Learned estimates of DFT results for materials that may not exist

compound, space group, system, functional, remark, result
Ba3La(CN2)2F5, Cm, "F migration by the interstitial mechanism, charge: -1, path: the easiest", ML-r2SCAN on a learned potential's paths, -, migration energy barrier 0.38 eV
Y₃CoSi₄, P-62c, (10-10) face, ML-r²SCAN, -, WF 3.07 eV
MgAl₂S₄, Fddd, -, ML-r2SCANh, without LO-TO splitting, highest-frequency Γ mode without LO–TO splitting 518 cm^-1
amorphous SiC₀.₉₁₂N₁.₀₂₉ (ρ = 2.234 g/cm³), -, -, ML-r2SCAN+rVV10, a learned potential made the glass, E_form -0.24 eV per atom
CsCdBr₃, P6₃/mmc, Li-for-Cd substitution (Li_Cd), ML-r2SCAN+rVV10 with HSE06 band edges, further charges may be stable, transition level ε(0/-1) measured from the VBM 1.06 eV
Ni₄B₃/H-terminated diamond(110) interface, -, -, ML-r2SCAN with HSE06 band edges, this method failed a lab check, ΦBn 4.87 eV
orthorhombic Sc₂S₃(001) with an aragonite-type LaBO₃(101) overlayer, -, -, ML-r2SCAN+rVV10 with HSE06 band edges, -, valence-band offset (film minus the substrate) -2.17 eV
TiCa₂O₄, Fd-3m, -, ML-r2SCAN+rVV10, -, shear modulus 63 GPa